Crystal	Space group	System	Functional	Formation energy [eV]
hexagonal Ba5Co3	P63/mcm	V_{Co}⁰ defect, Co-rich	ML-DFT-r2SCAN	-0.10
ZnPd	Cmcm	neutral Zn vacancy, Zn-rich	ML-DFT-r2SCAN	1.51
Ni2CdIn2	P63/mmc	neutral Ni vacancy, Ni-rich	ML-DFT-r2SCAN	0.53
monoclinic Rb2Ti2Se5	C2/m	V_{Se}⁰ defect, Se-rich	ML-DFT-r2SCAN	2.50
triclinic GaVMoO7	P-1	Vac_{O}⁰ defect, O-rich	ML-r2SCAN+U	3.16
cubic ZrY3N4	Pm-3m	V_{Zr}⁰ defect, Zr-rich	ML-DFT-r2SCAN	4.65
triclinic C20H13BrClN3O	P-1	V_{O}⁰ defect, O-rich	ML-r2SCAN+rVV10	2.97
GdCu	P63/mmc	neutral Cu vacancy, Cu-rich	ML-DFT-r2SCAN	0.82
Mg2Pd3Si2	R3m	neutral Pd vacancy, Pd-rich	ML-DFT-r2SCAN	1.39
ZrGa5	P6/mmm	neutral Zr vacancy, Zr-rich	ML-DFT-r2SCAN	1.47
orthorhombic Sc2HfN	C2221	V_{N}⁰ defect, N-rich	ML-DFT-r2SCAN	4.61
cubic Zn2NbSi	Fm-3m	V_{Zn}⁰ defect, Zn-rich	ML-DFT-r2SCAN	-0.55